Estimated by a model fitted to DFT

ML-estimated r²SCAN+rVV10 run on P63/mmc Os(10-11) on Pm-3m ZrIr3(110) finished: ideal work of separation (W_sep) = 5.64 J/m^2